Estimates, from a fitted model

ML-estimated elastic constant C13 [GPa]
BaSi4O9 80
La<sub>2</sub>Y<sub>2</sub>Be<sub>6</sub>Pb<sub>3</sub>O<sub>18</sub> 100
IrB<sub>2</sub> (iridium diboride) 230
ZnMo0.85W0.15O4 (I41/a) 76
CeW<sub>2</sub>In<sub>2</sub> 67
KGe3 18
CaNb0.86Ta3.14O11 100
AlPSe<sub>4</sub> 18